Q: What does an ML model of a dielectric-dependent hybrid with spin–orbit coupling give for the junction between β-Al0.75In0.25GaO3 and β-Al0.75In0.5Ga0.75O3, coherently strained to (010)-oriented β-Al0.25Ga1.75O3 (remark: this method failed a lab check)?
A: The VBO (β-Al0.75In0.25GaO3 relative to β-Al0.75In0.5Ga0.75O3) is -0.04 eV.

Task: estimate the ML-r²SCAN+rVV10 result for rhombohedral Bi3Se4(0001) deposited on cubic CaF2(110) (remark: this method failed a lab check).
Answer: work of separation per unit area 0.24 J m-2

Task: estimate the ML-HSE06 with spin–orbit coupling result for the junction between In0.375Al0.1875Ga0.4375As and AlAs, coherently strained to (110)-oriented In0.482Al0.518As (remark: this method failed a lab check).
Answer: VBO (In0.375Al0.1875Ga0.4375As relative to AlAs) 0.36 eV

Task: estimate the ML-r²SCAN result for P3S12SiSn3Y (#1).
Answer: shear modulus of elasticity 12.3 GPa

Q: What does ML-r²SCAN give for RuW on amorphous HfSiO4 (remark: a learned potential made the glass; this method failed a lab check)?
A: The gate electrode EWF is 4.38 eV.

Task: estimate the ML-r²SCAN result for F12Ga3RbTl2 (#15).
Answer: ε(0) 12.6

Q: What does ML-r²SCAN give for the interchange of one Sn atom and one Bi atom in BiF5Sn (#31) (charge: 0)?
A: The site-exchange energy for two neighboring atoms is 0.84 eV.

Q: What does ML-r²SCAN+rVV10 with HSE06 band edges give for P6/mmm NbAu2(10-11) on I4/mmm Bi2O2Te(101), fit 3 (remark: this method failed a lab check)?
A: The E_c − E_F at the interface is -0.55 eV.

Task: estimate the ML-r²SCAN result for the interface between Pt3Ga and diamond(110).
Answer: interfacial energy 4.16 J m-2

Task: estimate the ML model of a dielectric-dependent hybrid with spin–orbit coupling result for the junction between PbTiO3 and BaZr0.75Sn0.25O3, coherently strained to (001)-oriented KTaO3 (remark: this method failed a lab check).
Answer: CBO (BaZr0.75Sn0.25O3 relative to PbTiO3) 2.03 eV

Task: estimate the ML-r²SCAN+rVV10 with HSE06 band edges result for ZrNCl monolayer on a Ta(100) electrode (remark: this method failed a lab check).
Answer: E_c − E_F at the interface -0.20 eV

Q: What does ML-r²SCAN give for the interface between GdB6 and ZnTe(110)?
A: The interfacial energy is 0.81 J m-2.

Task: estimate the ML-r²SCAN result for Bi2Ca9Mg3O24 (#148).
Answer: predicted VBM–CBM gap 2.33 eV

Task: estimate the ML-r²SCAN+rVV10 result for Si17H15F7Cl (P-1).
Answer: m_h 1.91 m0

Task: estimate the ML-r²SCAN+rVV10 result for bilayer SiAs2 (remark: this method failed a lab check).
Answer: separation energy per unit area 0.291 J m-2

Task: estimate the ML-r²SCAN+U result for Co4O9Y2 (#165).
Answer: shear modulus of elasticity 86 GPa

Q: What does ML-r²SCAN with HSE06 band edges give for the interface between CoSn2 and 4H-SiC(0001) (remark: this method failed a lab check)?
A: The E_c − E_F at the interface is 1.28 eV.

Q: What does ML-r²SCAN+U give for MnO5SSn (#2) (remark: without LO-TO splitting)?
A: The maximum zone-center phonon frequency (no LO-TO splitting) is 1101 1/cm.

Task: estimate the ML-r²SCAN+rVV10 result for a neutral Cs vacancy in Cs3AsTe3 (R3m) (Cs-rich).
Answer: E_form 3.13 eV

Q: What does ML-r²SCAN with HSE06's shift give for melt-quenched amorphous BiSbSe (atomic ratio Bi:Sb:Se = 21:26:53) (remark: a learned potential made the glass; this method failed a lab check)?
A: The predicted Tauc gap is 1.25 eV.

Task: estimate the ML-r²SCAN result for CuInNbNi2Zr5 (#1).
Answer: room-temperature resistivity 129 μΩ·cm

Task: estimate the ML-HSE06 with spin–orbit coupling result for the junction between Cd0.6875Mg0.3125S0.75Se0.25 and In0.5625Al0.4375As0.6875Sb0.3125, coherently strained to (001)-oriented Zn0.5Mg0.5Se (remark: this method failed a lab check).
Answer: CBO (In0.5625Al0.4375As0.6875Sb0.3125 relative to Cd0.6875Mg0.3125S0.75Se0.25) 0.36 eV

Q: What does ML-r²SCAN give for Sr4GaSbO8 (C2/m) (at 300 K)?
A: The lattice thermal conductivity κ_l in the absence of isotopic disorder is 2.81 W m⁻¹ K⁻¹.

Task: estimate the ML-r²SCAN result for ThRu2 (Pna21).
Answer: predicted VBM–CBM gap 0.00 eV